At the ML-r2SCAN+rVV10 level, C3H7N11O2 [I4/mmm] shows a hole effective mass of 8.0 m_0.
At the ML-r2SCAN+U level, MoV2O6 [P42/mnm, No. 136] shows a hole effective mass of 2.69 m_0.
At the ML-r2SCAN+rVV10 level, C10H10CdCl4Li2 [C2/c, No. 15] shows a hole effective mass of 4.5 m_0.
At the ML-r2SCAN+rVV10 level, NbAg3Cl8 [P1, No. 1] shows a hole effective mass of 1.68 m_0.
At the ML-r2SCAN level, Na2GdHoF8 [I41/a] shows a hole effective mass of 13.1 m_0.
According to ML-r2SCAN, Cs2AcOsF9 [C2/m] has a hole effective mass of 35 m_0.
At the ML-r2SCAN+rVV10 level, AsTeBr [P3m1, No. 156] shows a hole effective mass of 0.73 m_0.
At the ML-r2SCAN level, Na6Ta2CoTeO12 [P21/m] shows a hole effective mass of 13.8 m_0.
According to ML-r2SCAN+rVV10, C10H8Cl2N2SPb [C2] has a hole effective mass of 4.0 m_0.
At the ML-r2SCAN level, PdTi(SO4)3 [R3c] shows a hole effective mass of 12.3 m_0.
At the ML model of a calculation of effective masses (r2SCAN on HSE06's structure, without spin-orbit coupling) level, H2SnSiSe2N2 [Pmn21, No. 31] shows an average effective mass of holes of 0.78 m_0.
According to ML-r2SCAN, TaBaO2N [P4mm, No. 99] has a hole effective mass of 0.87 m_0.
At the ML-r2SCAN level, Fe9Ge4B3O24 [Cm, No. 8] shows a hole effective mass of 21.1 m_0.
According to ML-r2SCAN+rVV10, C6H18Cl2Br6Pt [P21/c, No. 14] has a hole effective mass of 7.6 m_0.
At the ML-r2SCAN level, Zn3Pr3Ge2SbO14 [P321, No. 150] shows a hole effective mass of 4.4 m_0.
According to ML-r2SCAN+rVV10, GaTl7Pa2Ca4Se14 [C2, No. 5] has a hole effective mass of 0.82 m_0.
According to ML-r2SCAN+rVV10, C10H10N4OW [P-1, No. 2] has a hole effective mass of 7.5 m_0.
At the ML-r2SCAN level, ZrCsF5 [P4/mmm, No. 123] shows a hole effective mass of 7.6 m_0.
According to ML-r2SCAN, CoSnAsO6 [P1, No. 1] has a hole effective mass of 5.3 m_0.
According to ML-HSE06 with spin-orbit coupling where it matters, averaged at 300 K, over all directions, ZnBa2WO6 [R3] has an avg. mh* at the HSE06 level of 2.40 m_0.
According to ML-r2SCAN+rVV10, Y3SmLa4Se12 [P2/m, No. 10] has a hole effective mass of 0.68 m_0.
At the ML-r2SCAN+rVV10 level, GaSi2As [I-42d, No. 122] shows a hole effective mass of 0.33 m_0.
According to ML-r2SCAN+rVV10, ZnBeMg3GeTe6 [Pmc21, No. 26] has a hole effective mass of 0.69 m_0.
According to ML-r2SCAN, Na2CaGeS4 [I-42m, No. 121] has a hole effective mass of 1.40 m_0.
At the ML-r2SCAN+rVV10 level, RbGeBr2Cl [P4/mmm, No. 123] shows a hole effective mass of 0.120 m_0.
At the ML-r2SCAN level, KIO3 [R3, No. 146] shows a hole effective mass of 1.21 m_0.
At the ML-r2SCAN+rVV10 level, C12H14Br2CdN2 [P21/c] shows a hole effective mass of 3.5 m_0.
According to ML-r2SCAN, Sn4AuCs5 [C2221, No. 20] has a hole effective mass of 1.83 m_0.
At the ML-r2SCAN+rVV10 level, Na3TeCl7 [Cm, No. 8] shows a hole effective mass of 4.8 m_0.
According to ML-r2SCAN+rVV10, C24H40P2O4 [P-1, No. 2] has a hole effective mass of 10.7 m_0.
According to ML-r2SCAN+rVV10, K2TeBr6 [P2, No. 3] has a hole effective mass of 2.20 m_0.
At the ML-r2SCAN+rVV10 level, PbCsSbBr6 [P312, No. 149] shows a hole effective mass of 8.9 m_0.